ML-r2SCAN predicts that Al4In2Si3Pd3Se18 [P1] has a vibrational free energy (600 K) of -162 meV/atom.
ML-r²SCAN+rVV10 gives TlSiTe3 [R-3] a vibrational free energy (600 K) of -240 meV/atom.
ML-r²SCAN+U predicts that Mg2MnWO6 [P21/c] has a vibrational free energy (600 K) of -39 meV/atom.
ML-r²SCAN+U gives CaHg3Mo2O8 [P63/mmc] a vibrational free energy (600 K) of -110 meV/atom.
ML-r²SCAN+rVV10 gives ZrWSe2S2 [P-6m2] a vibrational free energy (600 K) of -120 meV/atom.
ML-r2SCAN predicts that SrPtSi2 [Pnma] has a vibrational free energy (600 K) of -138 meV/atom.
ML-r2SCAN gives ZnRuTeS6 [P42nm] a vibrational free energy (600 K) of -114 meV/atom.
ML-r2SCAN gives Ta4Os2C [Fd-3m] a vibrational free energy (600 K) of -144 meV/atom.
ML-r2SCAN gives La(SeO3)Br [Pnma] a vibrational free energy (600 K) of -119 meV/atom.
ML-r²SCAN+rVV10 gives ordered Al0.75In0.125Ga0.125P [P21/m] a vibrational free energy (600 K) of -78 meV/atom.
ML-r2SCAN gives YSi3 [Cmcm] a vibrational free energy (600 K) of -107 meV/atom.
ML-r2SCAN predicts that Sc4Ga3BiSbC3 [Pmmm] has a vibrational free energy (600 K) of -109 meV/atom.
ML-r2SCAN predicts that Ga6Fe4Co3Rh8 [P3m1] has a vibrational free energy (600 K) of -139 meV/atom.
ML-r2SCAN gives Sc3AlGa4O9 [Cmc21] a vibrational free energy (600 K) of -49 meV/atom.
ML-r2SCAN predicts that Y2Pd2Ga [Immm] has a vibrational free energy (600 K) of -203 meV/atom.
ML-r²SCAN+rVV10 gives Ba2Er2Po2PH3 [C2/m] a vibrational free energy (600 K) of -114 meV/atom.
ML-r²SCAN+U gives FeTeO4 [I41md] a vibrational free energy (600 K) of -38 meV/atom.
ML-r2SCAN gives ThZr3N [Amm2] a vibrational free energy (600 K) of -150 meV/atom.
ML-r²SCAN+U predicts that NiGa2GeO6 [C2/c] has a vibrational free energy (600 K) of -22 meV/atom.
ML-r2SCAN predicts that BiMg3O5 [P-1] has a vibrational free energy (600 K) of -47 meV/atom.
ML-r2SCAN gives CaFeBe30O32 [P4/mmm] a vibrational free energy (600 K) of 57 meV/atom.
ML-r²SCAN+U predicts that cubic perovskite cesium magnesium fluoride has a vibrational free energy (600 K) of -108 meV/atom.
ML-r²SCAN+U gives AlHfO4 [Cmcm] a vibrational free energy (600 K) of -28 meV/atom.
ML-r²SCAN+U gives Ba2CaMnS4O16 [R-3] a vibrational free energy (600 K) of -28 meV/atom.
ML-r²SCAN+U predicts that Ba3SeMn2O8 [P4mm] has a vibrational free energy (600 K) of -90 meV/atom.
ML-r²SCAN+U gives FeHfO3 [R3c] a vibrational free energy (600 K) of -61 meV/atom.
ML-r²SCAN+U gives K2MnF6 [Fm-3m] a vibrational free energy (600 K) of -109 meV/atom.
ML-r2SCAN predicts that Na2ZnSiS4 [Pc] has a vibrational free energy (600 K) of -123 meV/atom.
ML-r2SCAN predicts that Ca6Ir13Cu4 [Im-3m] has a vibrational free energy (600 K) of -183 meV/atom.
ML-r2SCAN gives Bi4CoS7 [C2/m] a vibrational free energy (600 K) of -183 meV/atom.
ML-r2SCAN gives BiInO3 (bismuth indate) [C2/c] a vibrational free energy (600 K) of -95 meV/atom.
ML-r²SCAN+U gives Sn2ZrWO6 [C2/c] a vibrational free energy (600 K) of -81 meV/atom.